Properties predicted by machine learning (not first-principles results):

1. orthorhombic La2YTl3P6Se18 (Imm2): ML-r2SCAN+rVV10 (remark: without LO-TO splitting) maximum zone-center phonon frequency (no LO-TO splitting) 490 cm-1
2. monoclinic BiYOSe2 (C2/m): ML-HSE06+D3 (remark: without LO-TO splitting) maximum zone-center phonon frequency (no LO-TO splitting) 534 cm-1